Surrogate-model predictions

HfTe2(0001) (P-3m1) on a Pd(111) (Fm-3m) substrate was studied in surrogate r2SCAN+rVV10, where its work of separation equals 1.42 J/m².